# ML estimates for possibly hypothetical materials (not calculations)

Compound	Symmetry	System	Theory	Remark	Result
a-Ti61P39	-	-	ML-r2SCAN+rVV10	a learned potential made the glass	density ρ 4.53 g/cm^3
FrBiC2O6	P-1	(001)-oriented surface	ML-r2SCAN	-	ionization energy 5.33 eV
CaAg/GaAs(001) Schottky contact	-	-	ML-r2SCAN with HSE06 band edges	this method failed a lab check	electron barrier height 0.24 eV
Nb2CS2–single-layer HfSe2 interface	-	-	ML-r2SCAN+rVV10 with HSE06 band edges	this method failed a lab check	electron barrier height 0.88 eV
Al2GeB2O7	P42/m	-	ML-r2SCAN	-	G-modulus 39.4 GPa
L21 CrRu2Ge	-	substitutional Nb on the Cr site (Nb_Cr), in the growth limit that most favours this defect	ML-r2SCAN with HSE06 band edges	further charges may be stable	formation energy (E_F = E_g/2) 0.76 eV
PtPd3Mg2	Cmmm	-	ML-r2SCAN	-	bulk modulus K 140 GPa
Rb3Na3CuAg2H9	P31	-	ML-r2SCAN	-	electron band mass 0.64 m_e
Ga7Mg16BiLi8Te32	I-42m	(001)-oriented surface	ML-r2SCAN	-	specific surface energy 0.46 J m-2
O in Ru at 600 K	-	-	ML-r2SCAN	-	GB segregation free energy -1.46 eV
Zn8Rb2KSi3As7N2	P21	-	ML-r2SCAN	-	hole eff. mass 0.70 m_e
Al2CdSe4	P21	-	ML-r2SCAN	without LO-TO splitting	highest-frequency Γ mode without LO–TO splitting 402 cm^-1
GaIn3P4	P-43m	-	ML-r2SCAN	-	ε_s 12.5
Sc2TeS2	Fdd2	-	ML-r2SCAN	without LO-TO splitting	highest-frequency Γ mode without LO–TO splitting 339 cm^-1
Pt6YLa	P4/mmm	(201)-oriented surface	ML-r2SCAN	-	ΔE_Cl* (r2SCAN) -1.98 eV
YZn3Ga3Rh4	Pmm2	(100) surface	ML-PBEsol	-	specific surface energy 1.46 J m-2
SrSn	P-62m	-	ML-r2SCAN+rVV10	-	plasma energy 2.01 eV
In2Sc3B4	R-3m	-	ML-r2SCAN, quasi-harmonic to first order	-	average linear CTE at 300 K (r2SCAN) 10.8 ppm/K
glassy GeO2-Nb2O5-SiO2 (18.3 mol% Nb2O5 and 17.8 mol% SiO2, balance GeO2)	-	-	ML-r2SCAN+rVV10	a learned potential made the glass	density ρ 3.58 g/cm^3
C16H26N2O7	P1	300 K	ML-r2SCAN	-	isotopically pure κ_ph 1.36 W/m-K
Au2Ir15Co3Al15Y	P-4m2	-	ML-r2SCAN	-	G-modulus 107 GPa
InP/In0.25Ga0.75P on GaP(001)	-	-	ML-HSE06 with spin–orbit coupling	this method failed a lab check	conduction-band offset (In0.25Ga0.75P minus InP) 0.48 eV
GeTeS4	P1	-	ML-r2SCAN+rVV10	-	predicted electronic band gap 1.76 eV
TaRu on AlSb(110)	-	-	ML-r2SCAN	-	interfacial energy 0.26 J m-2